Approximate values from a learned model for known or invented materials:

ML-r²SCAN, quasi-harmonic to first order run on Sr2AlSbO6 (Fm-3m) finished: average linear CTE at 300 K (r2SCAN) = 9.0 10⁻⁶/K
ML-r²SCAN run on a-La2O3-Al2O3-P2O5 (22 mol% Al2O3 and 21 mol% P2O5, balance La2O3) (remark: a learned potential made the glass) finished: static dielectric constant ε0 = 16.5
ML-r²SCAN run on trigonal Au2Ti5C3 (P-3m1, #164) finished: formation enthalpy = -0.81 eV/atom
ML-HSE06 + spin-orbit coupling run on InP/In0.6875Al0.25Ga0.0625As0.9375P0.0625 on In0.75Al0.25As(001) (remark: this method failed a lab check) finished: conduction-band offset (In0.6875Al0.25Ga0.0625As0.9375P0.0625 minus InP) = -0.11 eV
ML-r²SCAN run on IrSn2–Si(111) interface, with segregated Au finished: interfacial energy = 0.49 J/m²
ML-r²SCAN+U run on Bi14Ca3Cd5As2O48 (Cmmm) finished: formation enthalpy = -1.28 eV/atom
ML-r²SCAN run on KSr2Hg2V3O12 (I41/acd), (112) surface, from the bulk band edges finished: valence band maximum below the vacuum level = 6.12 eV
ML-r²SCAN run on tetragonal ZrBe2GeO6 (P-4m2, #115) finished: modulus of rigidity = 105 GPa
an ML model of the study of adsorption in HSE06+D4 (starting from r²SCAN's structures) run on monoclinic SbMn7O12 (C2/m, #12), (100)-oriented surface finished: ΔE_ads(OH) at the HSE06-D4 level = 0.20 eV
ML-r²SCAN with hybrid band edges run on a-Zr0.9Er0.1O1.67N0.19 in contact with 4H-SiC (remark: a learned potential made the glass; this method failed a lab check; 4f levels left out) finished: conduction-band offset ΔEc (Zr0.9Er0.1O1.67N0.19 minus 4H-SiC) = 0.05 eV
ML-r²SCAN run on trigonal Rh5Sn5Sc3Y2 (P321, #150) finished: modulus of rigidity = 48.3 GPa
ML-r²SCAN+rVV10 with HSE06 band edges run on Te(10-10)/Sm2O2Se(0001) junction (remark: 4f levels left out) finished: valence-band offset (Te minus Sm2O2Se) = 0.35 eV
ML-r²SCAN+rVV10, without spin-orbit coupling, over all directions run on monoclinic GaBiAg2Te2Se2 (C2, #5) finished: me* = 0.266 m0
ML-r²SCAN, quasi-harmonic to first order run on tetragonal SnScRa (P4/nmm, #129) finished: average linear CTE at 300 K (r2SCAN) = 14.1 10⁻⁶/K
ML-r²SCAN+rVV10 with HSE06 band edges run on NdRhO3(100)/BaGeF6(01-12) junction (remark: 4f levels left out) finished: valence-band offset (NdRhO3 minus BaGeF6) = 5.03 eV
ML-r²SCAN run on B2 AuSc, pair of Sc_Au and Au_Sc antisite defects, charge: 0 finished: formation energy of a close antisite pair = 2.40 eV
an ML model of a dielectric-dependent hybrid + spin-orbit coupling run on β-Al0.5In0.25Ga1.25O3/β-Al0.75Ga1.25O3 heterostructure on a (010) β-Al1.5In0.5O3 substrate (remark: this method failed a lab check) finished: valence-band offset (β-Al0.5In0.25Ga1.25O3 minus β-Al0.75Ga1.25O3) = 0.08 eV
ML-r²SCAN run on lanthanum in silver at 400 K finished: intergranular segregation free energy = -1.00 eV
ML-HSE06 + spin-orbit coupling run on GaAs/In0.25Ga0.75P heterostructure on a (001) AlAs0.9375P0.0625 substrate (remark: this method failed a lab check) finished: conduction-band offset (In0.25Ga0.75P minus GaAs) = 0.26 eV
ML-r²SCAN run on W3Mo/a-ZrO2 interface, interfacial oxygen 4.5 nm⁻² (remark: a learned potential made the glass) finished: work of adhesion Wad for rigid separation = 3.38 J/m²
ML-r²SCAN+U+rVV10 run on tetragonal CuRbCs2Cl6 (I4/mmm, #139) finished: hole eff. mass = 3.17 m0
ML-r²SCAN run on rhombohedral InIr3La2 (R-3m, #166) finished: estimated band gap = 0.00 eV
ML-r²SCAN with HSE06 band edges run on Ti5Si3–AlN(0001) interface (remark: this method failed a lab check) finished: ΦBn = 2.05 eV
ML-r²SCAN+rVV10 run on amorphous GeO2/Al2O3-doped SiO2 (15 mol% GeO2 and 7 mol% Al2O3) (remark: a learned potential made the glass) finished: E_form = -2.80 eV/atom
ML-r²SCAN run on trigonal Ni8ScCaP6 (P-3m1, #164) finished: ωp = 3.78 eV
ML-r²SCAN+rVV10 with HSE06 band edges run on Fm-3m MgO(100) on Pna21 CdP2(100) finished: valence-band offset (MgO minus CdP2) = -2.02 eV
ML-r²SCAN run on a-As16Ge27S29Te28 (remark: a learned potential made the glass) finished: static dielectric constant ε0 = 14.2
ML-r²SCAN+rVV10 run on stack of two Zr2PTe2 monolayers (remark: this method failed a lab check) finished: interfacial work of separation = 0.361 J/m²
ML-r²SCAN run on largely disordered Sn3Zr/a-Al2O3 interface (remark: a learned potential made the glass) finished: work of adhesion Wad for rigid separation = 0.85 J/m²
ML-r²SCAN run on triclinic Mo2RuIn17SbO36 (P1, #1) (remark: without LO-TO splitting) finished: highest-frequency Γ mode without LO–TO splitting = 800 cm^-1
ML-r²SCAN run on Zn2SbN (P63/mmc) finished: bulk modulus B0 = 96 GPa
ML-HSE06 + spin-orbit coupling run on In0.5Ga0.5As/AlAs0.5625P0.4375 heterostructure on a (001) InP substrate (remark: this method failed a lab check) finished: valence-band offset (In0.5Ga0.5As minus AlAs0.5625P0.4375) = 0.48 eV